{"compound": "O5 Sc2 Si1(11-3) surface", "space_group": "P2_1/c", "method": "ML-r²SCAN", "r²SCAN ΔE_ads(N) [eV]": 2.15}
{"compound": "Ag3 Pm5(001) surface", "space_group": "I4/mcm", "method": "an ML model of the study of adsorption in HSE06+D4 (starting from r2SCAN's structures)", "ΔE_O* (HSE06+D4) [eV]": -3.46}
{"compound": "La1 Si2(10-11) surface", "space_group": "P6/mmm", "method": "an ML model of the study of adsorption in HSE06 (starting from r2SCAN's structures)", "adsorption energy E_ads of CO calculated with the HSE06 hybrid functional [eV]": -0.57}
{"compound": "BaHf2O5", "space_group": "Cmce", "system": "(100) surface", "method": "an ML model of the study of adsorption in HSE06+D4 (starting from r2SCAN+rVV10's structures)", "ΔE_C* (HSE06+D4) [eV]": 4.71}
{"compound": "Fe3 Mg4 Sn1(112) surface", "space_group": "I4/mmm", "method": "an ML model of the study of adsorption in HSE06 (starting from r2SCAN+rVV10's structures)", "adsorption energy E_ads of CO calculated with the HSE06 hybrid functional [eV]": -1.66}
{"compound": "Mg7 W1(321) surface", "space_group": "I4/mmm", "method": "ML-RPBE", "hydrogen adsorption energy calculated with the RPBE functional [eV]": -0.50}
{"compound": "Ca2 Se4 Ti1(01-1) surface", "space_group": "P1", "method": "ML-r²SCAN", "r²SCAN ΔE_ads(O) [eV]": 0.41}
{"compound": "Ba1 In2(110) surface", "space_group": "Imma", "method": "ML-r²SCAN", "r²SCAN ΔE_ads(O) [eV]": -1.01}
{"compound": "Ag1 In2 Sc4 Te5(100) surface", "space_group": "P4/nmm", "method": "ML-RPBE", "nitrogen adsorption energy calculated with the RPBE functional [eV]": -0.56}
{"compound": "MgHf3N4", "space_group": "R-3m", "system": "(0001) surface", "method": "ML-RPBE", "hydrogen adsorption energy calculated with the RPBE functional [eV]": -0.83}
{"compound": "Ga3 Pt1 Rh2 Ti2 Zn1(111) surface", "space_group": "F-43m", "method": "ML-r²SCAN", "ΔE_ads(H2O) at the r²SCAN level [eV]": -0.88}
{"compound": "Sr2Sn2N", "space_group": "Cm", "system": "(100) surface", "method": "an ML model of the study of adsorption in HSE06 (starting from r2SCAN's structures)", "H adsorption energy (HSE06) [eV]": -0.45}
{"compound": "In1 Pt2 Y2(201) surface", "space_group": "P4/mbm", "method": "ML-r²SCAN", "r²SCAN ΔE_ads(H) [eV]": -0.52}
{"compound": "Fe3 Si1 Ta2(0001) surface", "space_group": "P6_3/mmc", "method": "ML-RPBE", "carbon adsorption energy calculated with the RPBE functional [eV]": 1.31}
{"compound": "Co2 Ge6 Mn1 Pt2 Y1(112) surface", "space_group": "P-4m2", "method": "ML-RPBE", "nitrogen adsorption energy calculated with the RPBE functional [eV]": 0.30}
{"compound": "B2 Ir5 Pa2 V1(100) surface", "space_group": "P4/mbm", "method": "ML-RPBE", "CO adsorption energy using the revised PBE functional of Hammer, Hansen and Nørskov [eV]": -1.64}
{"compound": "In2 Pt21 Tl6(111) surface", "space_group": "Fm-3m", "method": "ML-r²SCAN", "ΔE_ads(COOH) at the r²SCAN level [eV]": -1.28}
{"compound": "BaCaCu2Si2", "space_group": "P-3m1", "system": "(10-12) surface", "method": "an ML model of the study of adsorption in HSE06 (starting from r2SCAN's structures)", "H adsorption energy (HSE06) [eV]": -0.61}
{"compound": "B2 Be2 Os5 Ru5 Si2(001) surface", "space_group": "I4/mcm", "method": "ML-RPBE", "hydrogen adsorption energy calculated with the RPBE functional [eV]": -0.49}
{"compound": "Mg1 Mo1 Ni8 Rh4(001) surface", "space_group": "P-42m", "method": "ML-RPBE", "sulfur adsorption energy calculated with the RPBE functional [eV]": -1.97}
{"compound": "MgAl2GeO6", "space_group": "C2/c", "system": "(13-3) surface", "method": "an ML model of the study of adsorption in HSE06 (starting from r2SCAN's structures)", "adsorption energy E_ads of H2O calculated with the HSE06 hybrid functional [eV]": -1.33}
{"compound": "Al1 As9 Ba6 Ca3 In2(11-1) surface", "space_group": "P2", "method": "ML-RPBE", "carbon adsorption energy calculated with the RPBE functional [eV]": 3.86}
{"compound": "Lu2Ni9Al", "space_group": "Cmmm", "system": "(131) surface", "method": "an ML model of the study of adsorption in HSE06+D4 (starting from r2SCAN's structures)", "CO adsorption energy (HSE06+D4) [eV]": -2.58}
{"compound": "Ba1 Ca1 Ge2 Ni3(001) surface", "space_group": "Pmma", "method": "ML-r²SCAN", "r²SCAN ΔE_ads(O) [eV]": -1.69}
{"compound": "P4 Ru3(101) surface", "space_group": "Pm", "method": "an ML model of the study of adsorption in HSE06+D4 (starting from r2SCAN's structures)", "ΔE_C* (HSE06+D4) [eV]": 2.82}
{"compound": "Au1 O6 Yb3(010) surface", "space_group": "P-1", "method": "ML-RPBE", "carbon adsorption energy calculated with the RPBE functional [eV]": 3.76}
{"compound": "Au1 La1 Si1(10-12) surface", "space_group": "P6_3mc", "method": "ML-r²SCAN", "ΔE_ads(H2O) at the r²SCAN level [eV]": -0.92}
{"compound": "Mg34In2Co11Ir11", "space_group": "R3", "system": "(0001) surface", "method": "ML-RPBE", "nitrogen adsorption energy calculated with the RPBE functional [eV]": -0.20}
{"compound": "Ca1 Ir1(0001) surface", "space_group": "R-3m", "method": "ML-r²SCAN", "ΔE_ads(CO) at the r²SCAN level [eV]": -1.04}
{"compound": "Mo1 P4 Zn1(113) surface", "space_group": "P4/nmm", "method": "ML-r²SCAN", "r²SCAN ΔE_ads(H) [eV]": -0.42}
{"compound": "As1 Ir2 O5(11-2) surface", "space_group": "C2/m", "method": "ML-RPBE", "NH adsorption energy using the revised PBE functional of Hammer, Hansen and Nørskov [eV]": 0.21}
{"compound": "TiCoRh2", "space_group": "Amm2", "system": "(010) surface", "method": "ML-RPBE", "hydrogen adsorption energy calculated with the RPBE functional [eV]": -0.60}